Values estimated by a neural network (not simulated directly)

When the (10-17) surface of SnAs2S4 in R-3m (from the bulk band edges) is calculated with ML-HSE06, the ionization energy is 5.24 eV.
When bilayer TaNiTe5 is calculated with ML-r2SCAN+rVV10 (remark: this method failed a lab check), the work of separation is 0.347 J/m².
We ran ML-r2SCAN with HSE06 band edges on Cd on Cu's site in Cu2CdSnSe4 in I-42d (in the growth that favours it most) (remark: further charges may be stable) and found that its formation energy with Fermi level in mid gap is 0.09 eV.
When a Rb₂TeO₄(101) slab in Pnma, orthorhombic (from the bulk band edges) is calculated with ML-HSE06, the ionization energy is 7.19 eV.
We ran ML-r2SCAN on AlCuPdHf in R32, rhombohedral and found that its shear modulus is 44.4 GPa.
When Ba2SiO4 in Pnma is calculated with ML-r2SCAN, quasi-harmonic to first order, the mean linear thermal expansion at 300 K by r2SCAN is 14.7 10⁻⁶/K.
When Rh₄Mg in I4/m, tetragonal is calculated with ML-r2SCAN, the phonon-limited resistivity at 300 K is 37.7 μΩ cm.
We ran ML-r2SCAN on non-crystalline Si₀.₃₉Mg₀.₃₇Ga₀.₁₉Y₀.₀₅O₁.₅₁ (remark: a learned potential made the glass) and found that its formation energy is -2.85 eV/atom.
We ran ML-HSE06+D3 on CoSiGeS₅ in P3m1, trigonal and found that its formation energy is -0.48 eV per atom.
We ran ML-r2SCAN+rVV10 on AlSr₂GeP in P2₁/m, monoclinic and found that its electron effective mass is 0.45 electron masses.
When Gd2Ta7RuO23 in P21/c is calculated with ML-HSE06, the estimated band gap is 2.46 eV.
When Pbcn W2C(101) on Pnma LaGaO3(001) is calculated with ML-r2SCAN+rVV10 with HSE06 band edges (remark: this method failed a lab check), the electron barrier is 1.82 eV.
When B₂O₃ in P3₁21, trigonal is calculated with ML-r2SCAN, the electronic permittivity is 2.64.
When Pt₉YLa₂ in R3̄m, rhombohedral is calculated with ML-r2SCAN, the plasma frequency is 3.09 eV.
We ran ML-r2SCAN on Sr(OH)Br in P63mc (remark: without LO-TO splitting) and found that its highest zone-center phonon is 3775 cm⁻¹.
When F_Se in BaSe₂ in C2/c, monoclinic is calculated with ML-DD-RSH-CAM (remark: further charges may be stable), the transition level above valence band (+1/0) is 0.63 eV.